Estimated by a model fitted to DFT

A nearest-neighbor pair of a vacant Hf site and substitutional N on the O sublattice in monoclinic HfO2 was studied in ML-predicted HSE06, where its association energy for N_O(+3) + v_Hf(0) → N_O–v_Hf(+3) equals 5.97 eV.